compound  symmetry  functional  result
francium potassium antimonide (FrKSb3)  Fmmm, no. 69  ML-r2SCAN+rVV10  plasma frequency 0.7 eV
LaSe11Zn  F-43m, no. 216  ML-r²SCAN  plasma frequency 1.5 eV
intermetallic ScMg4Rh5  P4/mmm, no. 123  ML-r²SCAN  plasma frequency 6.1 eV
intermetallic Mg2Cu3Ga4  Fmmm, no. 69  ML-r²SCAN  plasma frequency 6.6 eV
Ta5Fe3Sn8HgGe4  I-4m2  ML-r²SCAN  plasma frequency 2.0 eV
intermetallic Sr4NiCu3  P63/mmc, no. 194  ML-r²SCAN  plasma frequency 3.1 eV
intermetallic Ni14ZnGa  Amm2, no. 38  ML-r²SCAN  plasma frequency 4.7 eV
ZnGa2Si2IrPt6  P3m1, no. 156  ML-r²SCAN  plasma frequency 5.1 eV
intermetallic LaPd4ZnAl2  R-3m, no. 166  ML-r²SCAN  plasma frequency 5.0 eV
V6Si7As5  Cmm2, no. 35  ML-r²SCAN  plasma frequency 1.9 eV
chromium manganese copper nitride (CrMn2CuN)  P-4m2, no. 115  ML-r²SCAN  plasma frequency 2.9 eV
intermetallic Ca2Zn2In3  Cmcm, no. 63  ML-r²SCAN  plasma frequency 3.8 eV
Fe6NiTe20Pd5  Fmm2, no. 42  ML-r2SCAN+rVV10  plasma frequency 1.9 eV
manganese mercury boride (MnHg6B12)  R-3, no. 148  ML-r²SCAN  plasma frequency 3.3 eV
intermetallic TaFe3Co9Ir3  P21, no. 4  ML-r²SCAN  plasma frequency 3.1 eV
Ca9Si3N2  P-3m1  ML-r²SCAN  plasma frequency 2.0 eV
intermetallic Y3Mg2Zr  P4/mmm, no. 123  ML-r²SCAN  plasma frequency 2.7 eV
intermetallic V3CrIr6  P21/m, no. 11  ML-r²SCAN  plasma frequency 2.7 eV
yttrium platinum silicide (Y2PtSi2)  P4/mbm, no. 127  ML-r²SCAN  plasma frequency 2.8 eV
Sc6As3TeHg2  P6mm, no. 183  ML-r²SCAN  plasma frequency 2.3 eV
Ba8As5S  I-4, no. 82  ML-r2SCAN+rVV10, from the Fermi surface  mean plasma frequency 1.2 eV
intermetallic ZrTi2Ta  P4/mmm, no. 123  ML-r²SCAN  plasma frequency 3.7 eV
La5Se2S5  C2/m, no. 12  ML-r²SCAN  plasma frequency 1.6 eV
intermetallic Ti2Cr3Fe4Ir2  P63/mmc, no. 194  ML-r²SCAN  plasma frequency 2.0 eV